Properties predicted by machine learning for materials that may not exist (not first-principles results):

[ML-DFT-r2SCAN] SrAlHfO4F [C2/c]: ion-clamped dielectric constant (r²SCAN) = 3.22
[ML-DFT-r2SCAN] BaSiSeO6 [P312]: high-frequency dielectric constant = 3.28
[ML-DFT-r2SCAN] Cu2TiO4 [C2/m]: ion-clamped dielectric constant (r²SCAN) = 6.72
[ML-DFT-HSE06] cubic double perovskite Ba2YNbO6: high-frequency dielectric constant = 4.19
[ML-HSE06, on the structure from r²SCAN] Mg3B2N4 [I213]: high-frequency dielectric constant (HSE06) = 3.47
[ML-DFT-HSE06] Rb2Mg2H4ClF7 [P-1]: high-frequency dielectric constant = 1.99
[ML-r²SCAN+U and HSE06] SrCo2(P2O7)F2 [Pmmn]: high-frequency dielectric constant = 2.74
[ML-DFT-HSE06] Cd2Sn3O8 [C2/m]: high-frequency dielectric constant = 3.72
[ML-DFT-r2SCAN] SrU3Cr6W3O28 [C2/m]: high-frequency dielectric constant = 5.66
[ML-DFT-r2SCAN] Ba2ZnGeAsP2N5 [P-1]: high-frequency dielectric constant = 5.55
[ML-r²SCAN+U+rVV10 and HSE06] (MoO)2(C2O4)(OH)2·2H2O [P-1]: high-frequency dielectric constant = 3.16
[ML-DFT-r2SCAN] BaYCuS3 [Pnma]: high-frequency dielectric constant = 6.10